# Output of a DFT surrogate

According to ML-r2SCAN+U, a neutral O vacancy in MoAs2O7 in P1 (O-rich) has an E$_{form}$ of 1.28 eV.